Within ML-HSE06 + spin-orbit coupling, a Ga0.5Al0.5P/Ga0.5625Al0.4375As heterostructure, coherently strained to (001)-oriented In0.125Ga0.875As (remark: this method failed a lab check) is found to have a hole barrier from the first layer into the second of -0.31 eV.

Within ML-r2SCAN with HSE06 band edges, NbB on an O-terminated diamond(001) substrate (remark: this method failed a lab check) is found to have an electron barrier of 3.48 eV.

amorphous SiO2/HfO2 with an oxide layer of 50% Ag and 50% V was studied in ML-r²SCAN (remark: a learned potential made the glass; this method failed a lab check; the HfO2 is largely crystalline), where its threshold shift equals -0.616 V.

orthorhombic Zr5Ti7Zn5Ir in Cmmm, orthorhombic was studied in ML-r²SCAN, where its formation energy equals -0.28 eV per atom.

Within ML-r2SCAN+rVV10, amorphous Lu80Bi20 oxide (remark: a learned potential made the glass) is found to have a density of 9.19 g/cm³.

Pt and Ta on each other's sites in TaPt3 in Pm-3m (charge: 0) was studied in ML-r²SCAN, where its energy to exchange two nearby atoms equals 1.17 eV.

Within ML-r2SCAN with hybrid band edges, the B2Fe2O5/4H-SiC heterojunction (remark: a learned potential made the glass; this method failed a lab check) is found to have an electron barrier of 1.15 eV.

NiPt6Zn5 in Immm was studied in ML-r²SCAN, where its bulk modulus equals 203 GPa.

W(110) on Ta2O5(100) (B-type pentoxide structure) was studied in ML-r2SCAN+rVV10 with HSE06 band edges, where its electron barrier equals 1.14 eV.

Within ML-r2SCAN+U and HSE06, tetragonal K2Cd3Co3O8 in P-4m2, tetragonal is found to have a static dielectric constant of 11.4.

Within ML-r2SCAN with HSE06 band edges, a missing aluminum atom in cubic AlGa3As4 in P-43m, cubic (growth conditions most conducive to defect formation) (remark: further charges may be stable) is found to have a formation energy with Fermi level in mid gap of 2.62 eV.

NiSi2(111)/single-layer GeSe was studied in ML-r2SCAN+rVV10, where its unrelaxed work of separation equals 1.09 J/m².

Within an ML model of the study of adsorption in HSE06+D4 (starting from r2SCAN's structures), the (011) facet of monoclinic C5H3BrO2 in P2_1/c, monoclinic is found to have an adsorption energy of H by HSE06+D4 of 0.45 eV.

Within ML-r²SCAN, NiRh4Al5 in P4/mmm is found to have a predicted band gap of 0.00 eV.

Within ML-r2SCAN+U, tetragonal GaAsO4 in I4_1md, tetragonal is found to have an electronic permittivity of 4.27.

Within ML-r2SCAN+U, the (11-20) facet of hexagonal PtHfO3 in P6_3cm, hexagonal is found to have an ionization potential of 5.29 eV.